Surrogate-model predictions

We ran ML-estimated r²SCAN+rVV10 on A15 Nb3Te(111)/rhombohedral Bi2Te3(0001) (remark: this method failed a lab check: work of separation) and found that its work of separation is 2.11 J/m².
When Fe2P-type Pd2Si(0001)/α-Li3N(11-20) is calculated with ML-estimated r²SCAN+rVV10 (remark: this method failed a lab check: work of separation), the work of separation is 2.26 J/m².
We ran ML-estimated r²SCAN+rVV10 on orthorhombic MoGe2(100)/cubic YZn(111) and found that its work of separation is 2.81 J/m².
When the Cu(111)–Li2CO3(001) interface is calculated with ML-estimated r²SCAN+rVV10 (remark: this method failed a lab check: a work of adhesion's change between two substrates), the work of separation is 0.41 J/m².
When cubic MgAg(111)/α-Ta(100) is calculated with ML-estimated r²SCAN+rVV10, the work of separation is 3.06 J/m².
We ran ML-estimated r²SCAN+rVV10 on the Cd(0001)–NbN(001) interface (remark: this method has passed no lab check, and failed one on pairs that react) and found that its work of separation is 1.11 J/m².
We ran ML-estimated r²SCAN+rVV10 on hexagonal FeSn(10-10)/cubic TiW(100) [bcc (100)] and found that its work of separation is 3.22 J/m².
When face-centered cubic Ag(110)/antiperovskite Ti3AlC(111) is calculated with ML-estimated r²SCAN+rVV10, the work of separation is 2.67 J/m².
When B2 LiTl(110)/γ-Sr2GeSe4(010) is calculated with ML-estimated r²SCAN+rVV10 (remark: this method failed a lab check: work of separation), the work of separation is 0.72 J/m².
We ran ML-estimated r²SCAN+rVV10 on hexagonal TaSi2(0001)/cubic ScPt(111) and found that its work of separation is 3.6 J/m².
When Fm-3m Yb(100) on Pnma GdGaO3(100) is calculated with ML-estimated r²SCAN+rVV10 (remark: this method failed a lab check: work of separation), the work of separation is 1.35 J/m².
We ran ML-estimated r²SCAN+rVV10 on trigonal Ag2F(10-10)/olivine-type BeAl2O4(100) (remark: this method failed a lab check: work of separation) and found that its work of separation is 2.38 J/m².
We ran ML-estimated r²SCAN+rVV10 on ε-Ni3N(10-11)/cubic RuAl(100) and found that its work of separation is 4.99 J/m².
When C2/m Ni3Sn4(100) on P63/mmc V2AlC(0001) is calculated with ML-estimated r²SCAN+rVV10, the work of separation is 3.78 J/m².
We ran ML-estimated r²SCAN+rVV10 on orthorhombic Ru5Si3(010)/cubic PbS(100) (remark: this method failed a lab check: work of separation) and found that its work of separation is 1.75 J/m².
When trigonal Ti3O(10-10)/4H-CdBr2(0001) [4H polytype] is calculated with ML-estimated r²SCAN+rVV10 (remark: this method failed a lab check: work of separation), the work of separation is 1.16 J/m².
When cubic Laves phase HfMo2(111)/hexagonal BaAgP(0001) is calculated with ML-estimated r²SCAN+rVV10 (remark: this method failed a lab check: work of separation), the work of separation is 1.71 J/m².
When WC-type ZrTe(10-10)/antifluorite Ir2P(110) is calculated with ML-estimated r²SCAN+rVV10, the work of separation is 1.39 J/m².
When P6/mmm SrAg5(11-21) on P63/mmc Ru(10-11) is calculated with ML-estimated r²SCAN+rVV10, the work of separation is 2.79 J/m².
We ran ML-estimated r²SCAN+rVV10 on orthorhombic YGe3(010)/tetragonal CuGaSe2(101) (remark: this method failed a lab check: work of separation) and found that its work of separation is 1.69 J/m².
When orthorhombic NiGe(011)/CsCl-type TiTc(110) is calculated with ML-estimated r²SCAN+rVV10, the work of separation is 3.58 J/m².
When P21/m HfSe3(001) on P2/c Lu2WO6(001) is calculated with ML-estimated r²SCAN+rVV10, the work of separation is 0.51 J/m².
When Ir(001) on MgAl2O4(001) (spinel structure) is calculated with ML-estimated r²SCAN+rVV10 (remark: this method failed a lab check: a work of adhesion's change between two substrates), the work of separation is 1.07 J/m².
When trigonal HfS2(0001)/tetragonal Rb2HgO2(101) is calculated with ML-estimated r²SCAN+rVV10, the work of separation is 0.24 J/m².